Q: What does an ML model of the bands' velocities (r2SCAN, with PBEsol's spin-orbit correction) give for the vanadium phosphide V$_{3}$P in Pm$\bar{3}$n?
A: The plasma energy in r2SCAN is 2.7 eV.

Q: What does ML-r2SCAN+rVV10 give for Ag$_{2}$CdP$_{2}$S$_{6}$ in C2/c?
A: The bulk modulus is 37 GPa.

Task: estimate the ML-r2SCAN+rVV10 result for the (110) facet of IPZn$_{2}$ in Pna2$_{1}$.
Answer: surface energy 0.5 J/m²

Q: What does ML-r²SCAN give for O$_{8}$S$_{2}$Ti in Pnma?
A: The hole mass is 8 m_e.

Q: What does ML-HSE06 give for amorphous MgTiON (33.8 at.% Mg, 13.8 at.% Ti, 34 at.% O and 18.3 at.% N) (remark: a learned potential made the glass)?
A: The estimated gap with tail states is 3.3 eV.

Task: estimate the ML model of a learned potential result for amorphous As16Ga14Se70.
Answer: density 4.4 g/cm³

Task: estimate the ML-HSE06 result for amorphous Te-Sb-Si (23 at.% Sb and 20 at.% Si, balance Te) (remark: a learned potential made the glass).
Answer: estimated gap without tail states 1.5 eV

Q: What does ML-r2SCAN+rVV10 give for Cs2MnBr3H in Amm2?
A: The mean electron mass is 1.0 electron masses.

Q: What does ML-HSE06+SOC give for In0.8125Ga0.1875As/In0.375Al0.625As on GaAs(001) (remark: this method failed a lab check)?
A: The hole barrier from the first layer into the second is 0.5 eV.

Q: What does ML-r²SCAN give for the (100) facet of C$_{8}$H$_{8}$CdN$_{6}$S$_{2}$ in P2$_{1}$/c (from the bulk band edges)?
A: The ionization potential is 6.3 eV.

Q: What does ML-r²SCAN give for amorphous zinc germanium indium oxide (Zn$_{0.57}$Ge$_{0.32}$In$_{0.11}$O$_{1.375}$) (remark: a learned potential made the glass)?
A: The static dielectric constant is 12.

Q: What does ML-HSE06 give for the (110) facet of Be$_{2}$GeTe$_{4}$ in I$\bar{4}$2m (from the bulk band edges)?
A: The ionization potential is 5.5 eV.

Q: What does ML-r2SCAN+D4 give for the (001) facet of O$_{2}$S in Pnma?
A: The ionization potential is 8.2 eV.

Task: estimate the ML-r2SCAN, quasi-harmonic to first order result for the platinum titanium oxide PtTiO$_{4}$ in P2/m.
Answer: mean linear thermal expansion at 300 K by r2SCAN 5 10⁻⁶/K

Q: What does ML-r2SCAN+rVV10 give for Cu$_{3}$Au(111)/monoclinic tungsten trioxide-structured WO$_{3}$($\bar{1}$01) (remark: this method failed a lab check)?
A: The work of separation is 0.6 J/m².

Task: estimate the ML-r²SCAN result for PtZn on AlN(10-10).
Answer: interface energy 2.2 J/m²

Q: What does ML-r2SCAN+rVV10 with HSE06 band edges give for tetragonal MoO$_{2}$(001) on chalcopyrite CaGeN$_{2}$(001) (remark: this method failed a lab check)?
A: The electron barrier is 2.5 eV.

Task: estimate the ML-r2SCAN+rVV10 result for AsO$_{3}$Sb in P2$_{1}$/c (remark: without LO-TO splitting).
Answer: top optical phonon 809 cm⁻¹

Task: estimate the ML-r2SCAN+rVV10 result for K$_{3}$Mo$_{4}$O$_{13}$F·3H$_{2}$O in P$\bar{1}$.
Answer: energy of formation -1.9 eV per atom

Task: estimate the ML-r²SCAN result for Ti24V5CN6 in P-42m.
Answer: estimated band gap 0.0 eV

Task: estimate the ML-r2SCAN with HSE06's shift result for amorphous Ag80W20 oxide (remark: a learned potential made the glass; this method failed a lab check).
Answer: estimated Tauc gap 2.5 eV

Task: estimate the ML-r2SCAN+rVV10 result for amorphous SiZnAlON (31 at.% Si, 6.2 at.% Zn, 1.5 at.% Al, 42.9 at.% O and 18.4 at.% N) (remark: a learned potential made the glass).
Answer: Young's modulus 111 GPa

Task: estimate the ML-r2SCAN+rVV10 result for rhombohedral ZnTiO$_{3}$(0001)/pyrite-type RuTe$_{2}$(111) (remark: this method failed a lab check).
Answer: work of separation 0.7 J/m²

Q: What does ML-r2SCAN with hybrid band edges give for amorphous Ge2Sc2O7 on Si (remark: a learned potential made the glass; this method failed a lab check)?
A: The electron barrier is 1.1 eV.

Task: estimate the ML-HSE06 result for C$_{10}$H$_{17}$N$_{3}$O$_{5}$ in P$\bar{1}$.
Answer: estimated band gap 4.7 eV

Task: estimate the ML-r2SCAN+rVV10 result for the (114) facet of mercury lanthanum tin arsenide HgLa$_{2}$SnAs$_{4}$ in I$\bar{4}$2m.
Answer: surface energy 0.8 J/m²

Task: estimate the ML-r²SCAN result for BeTe(001) with a ScCo overlayer.
Answer: interface energy 0.2 J/m²

Q: What does ML-r2SCAN+rVV10 with HSE06 band edges give for Sn on Sb's site in Sr5Al2Sb6 in Pnma (in the growth that favours it most) (remark: further charges may be stable)?
A: The formation energy with Fermi level in mid gap is 0.5 eV.

Task: estimate the ML-r²SCAN result for the beryllium platinum bromide BePtBr$_{6}$ in P1.
Answer: static permittivity 5.5

Task: estimate the ML-r²SCAN result for TiBi2H in R3m.
Answer: shear modulus 15 GPa

Q: What does ML-r2SCAN with HSE06 band edges give for FeB4 on AlN(0001) (remark: this method failed a lab check)?
A: The electron barrier is 2.4 eV.

Task: estimate the ML-r²SCAN result for a pair of O_Tl and Tl_O antisite defects in O$_{3}$TeTl$_{2}$ in P$\bar{1}$ (charge: 0).
Answer: energy to exchange two nearby atoms 3.1 eV